Estimates, from a fitted model

# ML-estimated modulus of compression [GPa]; ML-estimated thermal conductivity [W/mK]; ML-estimated formation enthalpy [eV/atom]; ML-estimated Debye temperature Θ_D [kelvin]
praseodymium indium sulfide (PrInS3) 75 1.1 -1.56 277
SrTe0.4S0.6 [Fm-3m, no. 225] 46.8 4.3 -2.27 261
Al2Mo3O12 (aluminium molybdate) 38.0 4.6 -2.37 410
intermetallic MnCr5Bi3 67 2.7 0.04 220
TiNbSC 204 28 -1.18 618
sodium iridium oxide (Na3Ir2O6) 103 3.6 -1.34 351
zinc mercury telluride (Zn0.93Hg0.07Te) 49.0 3.6 -0.56 215
Fe(CN)2 49.5 6.1 0.24 327
gadolinium magnesium antimonide (GdMg2Sb2) [P-3m1, no. 164] 43.9 3.8 -0.81 250
SbMn2S5 41.2 1.8 -0.63 267
RbEu0.9Yb0.1Fe4As4 50 2.3 -0.51 247
lanthanum beryllium phosphide (LaBe3P11) 69 4.1 -0.49 467
GdP12 41.1 3.5 -0.34 358
Tb2TiO5 [Pnma] 139 3.7 -3.72 448
GdI2BiO8 69 1.0 -1.34 258
TeSi2 [Fd-3m, no. 227] 38.9 7.1 -0.07 260
GaTeCl7 10.0 0.77 -0.96 152
gold palladium telluride (Au0.4Pd0.6Te2) 57 10 -0.21 187
Ba7Br2F12 [P-6, no. 174] 55 1.8 -3.98 265
Ba2FeOsO6 146 3.5 -2.27 391
SrH (strontium monohydride) 28.7 33 -0.42 272
LiTl3(RhO3)2 87 2.3 -1.04 229
Zr3GeC2 177 27 -1.02 560
intermetallic Yb0.1Sc0.9 52 7.4 -0.10 298